Estimates, from a fitted model

ML-estimated elastic constant c11 [GPa]
V0.2829Fe0.6601O (Fm-3m, no. 225) 242
PbMg0.54Nb0.46O3 177
copper monofluoride 76
LiDyZr2Ge3 184
Ba3ZnSb2S9 63
TiCrCo 289
GdFe2B2C 312
Cl2Hf3 147
Tl3FeF6 53
Cd2Si (Fm-3m, no. 225) 107
Fe0.7125In0.2375O 234
Na0.92Eu0.08 (Im-3m, no. 229) 9.8
CsMgF3 84
AuV 254
KMnI3 24.9
Be0.07OZn0.93 (P63mc, no. 186) 211
Cs0.97Rb0.03CdF3 106
SrSm3Be2N5 220
Mg0.98Zn0.02H2O2 158
HgIO3 77
GdSb12Rh4 165
TiB1.57O0.4 547
KZrICl4 24.1
MnIF 60